Estimates, from a fitted model

For each compound: ML-estimated E_g [electron volts]; ML-estimated bulk modulus [gigapascals]
NbCuSe3 0.83 36.7
In0.7P1.3Te0.3 1.15 48.7
K1.85Cs0.15SeBr6 2.07 16.2
La0.8Gd0.2OBiSe2 0.69 61
Cs2La2Sb2S9 2.44 21.9
TbAsS4 2.34 45.1
ScAgGeS4 (Imma, #74) 1.80 65
O2Ti0.92V0.08 2.97 203
Sr2Ni0.16Zn0.84TeO6 4.09 140
Tl0.16Na1.84Zn2S3 3.07 40.4
Ca2Sb2O2S3 2.20 40.9
FeAs0.95Sb0.05N 0.62 152
Cd0.1Si3Ir0.9As3 1.32 112
SnPb2Se0.68S3.32 1.06 35.4
Cs3Bi0.49Sb1.51Br9 2.42 13.4
ZnAg2SnTe4 0.78 39.4
K2Te0.75S0.25 1.98 16.3
Dy4Se3O4 1.81 94
ZnAl0.09Ga1.91O4 4.62 195
SbTeBr 1.35 22.9
In2GeSe6Sn (Fdd2, #43) 1.45 30.8
Ca2Mg(BO3)2 7.41 109
Sr3Dy2As4S16 2.33 35.6
Se0.99S0.01 1.93 14.2